Compound & Symmetry & Case & Theory & Remark & Result \\
\hline
Pnma PdSi(011) on C2/m As2Te3(001) & - & - & ML-r2SCAN+rVV10 with HSE06 band edges & this method failed a lab check & φBn 0.13 eV \\
Pb(111)–single-layer α-In₂Se₃ (octahedral In down) interface & - & - & ML-r2SCAN+rVV10 with HSE06 band edges & this method failed a lab check & φBn -0.53 eV \\
MnFe₂S₄(1 0 0) surface & Pmn2₁ & - & ML-r2SCAN+rVV10 & - & ionization potential 6.05 eV \\
calcium acetylide & I4/mmm & cobalt-on-carbon substitution (CoC), optimal growth conditions for forming the defect & ML-r2SCAN with HSE06 band edges & further charges may be stable & formation energy for EF in the middle of the band gap 1.79 eV \\